Compound	Symmetry	Method	Result
Cd1 O14 Si4 Sr4 Zn1	Cm, No. 8	ML-r2SCAN	hole eff. mass (c direction) 5 m0
Ba3Sc2Ag16IrAu	Amm2	ML-r2SCAN	absorptive part of the interband relative permittivity at 5 eV 4.6
Al2 Ba1 S4	Cccm, No. 66	ML-r²SCAN+rVV10 and r²SCAN	hole Fröhlich coupling constant 2.7
Ag2 Rh1 Zr6	P-62m, No. 189	ML-r2SCAN	optical reflectivity R at 650 nm 59 %